* AgCuHgSiSe4 [Pc], neutral vacant Se site (Va_{Se}), selenium chemical potential at its upper limit: ML-r²SCAN+rVV10 E_form 1.70 eV
* Rb2PuO2Cl4 [C2/m], (100) facet, from the bulk band edges: ML-r²SCAN+rVV10 IP 6.48 eV
* CaRu2Si2 [I4/mmm], Ca vacancy (Va_{Ca}) diffusion, path: the easiest: ML-r²SCAN on a learned potential's paths E_mig 2.15 eV
* Ni2PtRh [I4/m]: ML-r2SCAN meta-GGA Drude plasma energy ħΩ_p 5.11 eV
* BeSc2Te4 [I-4c2]: ML-HSE06 hybrid DFT predicted Eg 0.77 eV
* amorphous Si63Al37 oxynitride with 28% N: ML-r²SCAN+rVV10 (remark: a learned potential made the glass) ΔEf -2.43 eV atom⁻¹
* SnAl4 [I4/mmm], neutral vacant Sn site (Va_{Sn}), tin chemical potential at its upper limit: ML-r2SCAN meta-GGA E_form 0.33 eV
* RbBaNpO4 [I4mm]: ML-r2SCAN meta-GGA predicted Eg 0.74 eV